Surrogate-model predictions

Compound  Space group  System  Method  Remark  Trap level E_t − E_v (−/3−) [eV]
ordered Hf0.5Zr0.5O2  Pc  oxygen-site carbon neighboring an interstitial fluorine atom (C_O–F_i), ordered mixed crystal  ML-HSE06  shallow levels aren't counted  3.64